crystal	space group	system	functional	remark	result
BaSnO₃(100) with a Ta(110) overlayer	-	-	ML-r2SCAN+rVV10	this method failed a lab check	work of interfacial separation 3.47 J m-2
Fm-3m Au(111) on C2/m Ni3Sn4(100)	-	-	ML-r2SCAN+rVV10	this method failed a lab check	work of interfacial separation 2.41 J m-2
InGaAs₂(001) [zincblende (100)] with a Ni₃Sn₄(001) overlayer	-	-	ML-r2SCAN+rVV10	this method failed a lab check	work of interfacial separation 1.25 J m-2
1L-MoSe₂ supported on NiTe₂	-	-	ML-r2SCAN+rVV10 with HSE06 band edges	this method failed a lab check	Schottky barrier height for electrons 0.80 eV
melt-quenched amorphous Se-Bi-Ge (31 at.% Bi and 4 at.% Ge, balance Se)	-	-	ML-r2SCAN with HSE06's shift	a learned potential made the glass; this method failed a lab check	estimated band gap energy by the Tauc method 1.44 eV
melt-quenched amorphous yttrium tungsten hafnium oxide (W/(Y+W+Hf) = 0.35, Hf/(Y+W+Hf) = 0.23)	-	-	ML-r2SCAN+rVV10	a learned potential made the glass	elastic modulus 82 GPa
Rb₃AsO₃	#74	-	ML-hybrid DFT (HSE06)	-	estimated VBM–CBM gap 3.89 eV
MgZn2F6	Pnma	(301) surface	ML-DFT (r2SCAN)	-	ionization energy 8.24 eV
melt-quenched amorphous Se-As-Si (30 at.% As and 9 at.% Si, balance Se)	-	-	ML-r2SCAN+rVV10	a learned potential made the glass	mass per unit volume 4.07 g/cm^3
LiF(100)/rhombohedral Al₂O₃(0001) heterojunction	-	-	ML-r2SCAN+rVV10 with HSE06 band edges	-	VBM of LiF relative to Al₂O₃ -2.53 eV
melt-quenched amorphous MgON (52.3 at.% Mg, 38.7 at.% O and 9.1 at.% N)	-	-	ML-r2SCAN with HSE06's shift	a learned potential made the glass; this method failed a lab check	estimated band gap energy by the Tauc method 2.93 eV
amorphous Be₀.₆Ti₀.₄O₁.₄/GaN insulator-semiconductor interface	-	-	ML-r2SCAN with hybrid band edges	a learned potential made the glass; this method failed a lab check	ΔEc (Be₀.₆Ti₀.₄O₁.₄ minus GaN) 1.05 eV
Na₄SnGeBr₂Cl₆	#8	-	ML-r2SCAN+rVV10	-	average electron effective mass 0.67 m_0
V(110) coating on B-type pentoxide-type Nb₂O₅(111)	-	-	ML-r2SCAN+rVV10	this method failed a lab check	work of separation (WoS) 3.24 J m-2
K₃Sn intermetallic	#139	(102) face	ML-DFT (r2SCAN)	-	work function φ 2.05 eV
amorphous Sn₀.₈Al₀.₂O₁.₉/1L-WSe₂ insulator-semiconductor interface	-	-	ML-r2SCAN with hybrid band edges	a learned potential made the glass; this method failed a lab check	ΔEc (Sn₀.₈Al₀.₂O₁.₉ minus WSe₂) -1.73 eV